Output of a DFT surrogate for real and hypothetical materials (not simulated directly).

| Formula | Space group | Theory | Predicted least direct gap [eV] |
|---|---|---|---|
| LaNiScRuO$_{6}$ | #146 | ML-r2SCAN+U | 0.62 |